compound	symmetry	system	theory	remark	result
Fe4Pr3Sn4	#71	-	ML-DFT-r2SCAN	-	ω_p 1.75 eV
hexagonal Ti2AlC (0001)/tetragonal MgSiAs2 (101) interface, fit 2	-	-	ML-r2SCAN+rVV10 with HSE06 band edges	this method failed a lab check	Schottky barrier to the conduction band 0.67 eV
CaScO(AsO4)	C2/c	-	ML-DFT-r2SCAN	-	bulk modulus 99 GPa
MgGaScTe4	I-4	-	ML-DFT-HSE06	-	electronic contribution to the dielectric constant 6.59
CrSbS4 (2L)	-	-	ML-r2SCAN+rVV10	this method failed a lab check	work of separation 0.272 J m⁻²
Pd8Ag2Sn	C2/m	-	ML-DFT-r2SCAN	-	bulk modulus 161 GPa
Al10Ga12O41Ra8	#2	O_{i}	ML-r2SCAN with HSE06 band edges	further charges may be stable	acceptor level (0/-) above E_v 2.56 eV
Sc2Te5Zr	#62	neutral Va_{Sc}, Sc-rich	ML-DFT-r2SCAN	-	defect formation enthalpy ΔH_f 4.07 eV
Co–Fe–B–P glass (54 at.% Co, 7 at.% Fe, 32 at.% B and 7 at.% P)	-	-	ML-DFT-r2SCAN	a learned potential made the glass; the modulus is about 15% above a fully relaxed glass's	elastic modulus 207 GPa
Ga–Ge–Se glass (8 at.% Ga, 13 at.% Ge and 79 at.% Se)	-	-	an ML model of a learned potential	-	density 4.14 g/cc
pyrite-type N2Si	-	O_{N}	ML-r2SCAN with HSE06 band edges	further charges may be stable	donor level (+/0) above E_v 1.73 eV
C2TaV2	#11	-	ML-DFT (LDA)	-	modulus of rigidity 154 GPa
Mg4OTe3	#215	O/Te site exchange, charge: 0	ML-DFT-r2SCAN	-	energy cost of swapping two nearby atoms 2.19 eV
fcc Rh (100)/cubic MgSe (100) interface	-	-	ML-r2SCAN+rVV10 with HSE06 band edges	this method failed a lab check	Schottky barrier to the conduction band 0.29 eV
LaOCl (001) with an Al3Sc (111) overlayer	-	-	ML-r2SCAN+rVV10 with HSE06 band edges	-	Schottky barrier to the conduction band 1.61 eV
ZnCd3SeS3	R-3m	-	ML-evGW0	-	predicted band gap 1.98 eV
O3PaTl	#221	-	ML-DFT-r2SCAN	-	hole effective mass 0.66 m0
B2C3Er2Fe2GdSn2	#160	-	ML-DFT-r2SCAN	-	ω_p 2.66 eV
Au2CsO14Se2TmW2	#1	-	ML-DFT-r2SCAN	-	effective mass of electrons 2.57 m0
interface of Sr0.5Pb0.5Sn0.75Ti0.25O3 with Ba0.5Sr0.5TiO3 on Ca0.5Pb0.5ZrO3(001)	-	-	an ML model of a dielectric-dependent hybrid+SOC	this method failed a lab check	valence-band offset (Sr0.5Pb0.5Sn0.75Ti0.25O3 minus Ba0.5Sr0.5TiO3) 0.21 eV
AgInSe2	#33	Se_{i}	ML-DFT-HSE06	further charges may be stable	donor level (+/0) above E_v 0.22 eV
Ni–Fe–Ga–B glass (52 at.% Ni, 22 at.% Fe, 7 at.% Ga and 19 at.% B)	-	-	ML-DFT-r2SCAN	a learned potential made the glass; the modulus is about 15% above a fully relaxed glass's	elastic modulus 137 GPa
Ge22H28MgN2O10	#2	-	ML-r2SCAN+rVV10	-	E_f -0.47 eV/atom
CrMnP2	#11	-	ML-DFT-r2SCAN	-	modulus of rigidity 78 GPa